Surrogate-model predictions

With ML-estimated r²SCAN+rVV10, we obtain for SiO2(0001) (quartz structure) with an Al3Sc(111) overlayer (remark: this method failed a lab check: a work of adhesion's change between two substrates) a work of separation of 0.3 J/m^2. Calculations on cubic Mo3Ge(100) on a cubic AcH2(111) substrate with ML-estimated r²SCAN+rVV10 yield a work of separation of 2.2 J/m^2. With ML-estimated r²SCAN+rVV10, we obtain for rhombohedral Sb(0001) on a B2 PrMg(110) substrate a work of separation of 1.2 J/m^2. Calculations on tetragonal YPO4(100) on a tetragonal ZnF2(110) substrate with ML-estimated r²SCAN+rVV10 yield a work of separation of 1.3 J/m^2. Calculations on cubic LiI(100) on a rhombohedral SrNiF6(11-20) substrate with ML-estimated r²SCAN+rVV10 yield a work of separation of 0.7 J/m^2. With ML-estimated r²SCAN+rVV10, we obtain for α-Ta(100) on a tetragonal ZrO2(100) substrate (remark: this method failed a lab check: work of separation) a work of separation of 2.4 J/m^2. Calculations on tetragonal Ti3Ge(101) on a cubic Fe(110) substrate with ML-estimated r²SCAN+rVV10 yield a work of separation of 4.1 J/m^2. With ML-estimated r²SCAN+rVV10, we obtain for bcc V(110) on a perovskite CaSnO3(010) substrate (remark: this method failed a lab check: work of separation) a work of separation of 4.9 J/m^2. Calculations on cubic NaBr(100) on an orthorhombic LaAsTe(101) substrate with ML-estimated r²SCAN+rVV10 yield a work of separation of 0.4 J/m^2. Calculations on rhombohedral HgIn(10-14) on a fcc Au(100) substrate with ML-estimated r²SCAN+rVV10 yield a work of separation of 2 J/m^2. Calculations on fluorite-type HgF2(111) on an orthorhombic YCuS2(001) substrate with ML-estimated r²SCAN+rVV10 yield a work of separation of 0.5 J/m^2. Calculations on I4/mcm Zr2Ni(211) on Pm-3m TiRe(110) with ML-estimated r²SCAN+rVV10 yield a work of separation of 4.7 J/m^2. Calculations on monoclinic CuAl(10-1) on a hexagonal NbN(10-11) substrate with ML-estimated r²SCAN+rVV10 yield a work of separation of 3.1 J/m^2. Calculations on cubic GaP(110) on a tetragonal HgCdTe2(112) [zincblende (110)] substrate with ML-estimated r²SCAN+rVV10 yield a work of separation of 0.6 J/m^2. With ML-estimated r²SCAN+rVV10, we obtain for HfN(001) (rock salt type) with an Y(0001) overlayer (remark: this method has passed no lab check, and failed one on pairs that react) a work of separation of 2.6 J/m^2. Calculations on cubic V3Ge(110) on a hexagonal Yb3Si5(10-11) substrate with ML-estimated r²SCAN+rVV10 yield a work of separation of 4.3 J/m^2. With ML-estimated r²SCAN+rVV10, we obtain for Cmc21 WP2(010) on I4/mmm Ba4As2O(101) (remark: this method failed a lab check: work of separation) a work of separation of 1 J/m^2. With ML-estimated r²SCAN+rVV10, we obtain for antiperovskite K3OI(100) on a cubic Sc4C3(100) substrate a work of separation of 2 J/m^2. With ML-estimated r²SCAN+rVV10, we obtain for B-terminated AlB2(0001) (aluminium diboride type) with a Fe(110) overlayer (remark: this method has passed no lab check, and failed one on pairs that react) a work of separation of 4.4 J/m^2. With ML-estimated r²SCAN+rVV10, we obtain for hexagonal Be(0001) on a tetragonal TiGa3(101) substrate a work of separation of 2.9 J/m^2. With ML-estimated r²SCAN+rVV10, we obtain for Al-terminated V2AlC(0001) (211 MAX type) with a Ca(001) overlayer (remark: this method has passed no lab check, and failed one on pairs that react) a work of separation of 1.6 J/m^2. With ML-estimated r²SCAN+rVV10, we obtain for orthorhombic Cu2GeTe3(101) on an orthorhombic Cu2SnTe3(101) substrate a work of separation of 0.8 J/m^2. With ML-estimated r²SCAN+rVV10, we obtain for TaN(11-20) [P-6m2] on a rhombohedral Bi2Te3(0001) substrate (remark: this method failed a lab check: work of separation) a work of separation of 1.5 J/m^2. With ML-estimated r²SCAN+rVV10, we obtain for orthorhombic perovskite SrRuO3(010) on a tetragonal Sr2ZnN2(001) substrate (remark: this method failed a lab check: work of separation) a work of separation of 3.7 J/m^2.